Machine-learning estimates, not calculations

According to ML-estimated HSE06, the hafnium–potassium complex (Hf<sub>In</sub>–K<sub>i</sub>) in indium gallium zinc oxide (InGaZnO<sub>4</sub>) (P2/m) (ordered alloy) has a pair binding energy (n-type limit, E<sub>F</sub> = E<sub>c</sub>, energy released on pairing) of -0.21 eV.
At the ML-HSE06 level, a magnesium-for-hafnium substitution next to interstitial vanadium in monoclinic hafnium(IV) oxide (P2<sub>1</sub>/c) (remark: shallow levels aren't counted) shows a (-2/-3) triple acceptor level below the conduction band of 0.23 eV.
According to surrogate HSE06, Ti on In's site next to Y on In's site in bixbyite In2O3 (Ia-3) has a pair binding energy (n-type limit, E<sub>F</sub> = E<sub>c</sub>, energy released on pairing) of 0.1 eV.
According to ML-HSE06, the indium–sodium complex (InMg–NaMg) in periclase (magnesium monoxide) (remark: shallow levels aren't counted) has a (0/-1) acceptor level above the valence band of 6.5 eV.
At the surrogate HSE06 level, migration of the rhenium interstitial in monoclinic zirconium(IV) oxide (doubly positive) shows a migration barrier of 3.14 eV.
At the ML-estimated HSE06 level, the arsenic–oxygen complex (As<sub>N</sub>–O<sub>i</sub>) in wurtzite gallium mononitride (remark: shallow levels aren't counted) shows a (+2/+1) double donor level above the valence band of 0.79 eV.
At the ML-predicted r²SCAN level, migration of the manganese interstitial in bixbyite scandium sesquioxide (singly positive) shows a migration barrier of 1.36 eV.
At the surrogate HSE06 level, B on Si's site next to Zr on Si's site in 4H-SiC (P63mc) (remark: shallow levels aren't counted) shows a (0/-1) acceptor level above the valence band of 0.47 eV.
According to ML-estimated HSE06, the carbon–strontium complex (CO–SrHf) in hafnium zirconate (HfZrO<sub>4</sub>) (Pc) (ordered alloy) has a pair binding energy (C<sub>O</sub><sup>+2</sup> + Sr<sub>Hf</sub><sup>-2</sup> -> (C<sub>O</sub>-Sr<sub>Hf</sub>)<sup>0</sup>, energy released on pairing) of 1.34 eV.
According to surrogate HSE06, Fe on Al's site next to interstitial N in alpha-Al2O3 (R-3c) (remark: shallow levels aren't counted) has a (+1/0) donor level above the valence band of 2.52 eV.
At the ML-HSE06 level, the aluminum–phosphorus complex (AlTi–PO) in anatase (titanium(IV) oxide) (remark: shallow levels aren't counted) shows a (+2/-2) transition level above the valence band of 2.87 eV.
According to ML-estimated HSE06, migration of the sulfur interstitial in rhombohedral yttrium oxide fluoride (net charge 0) has a migration barrier of 1.12 eV.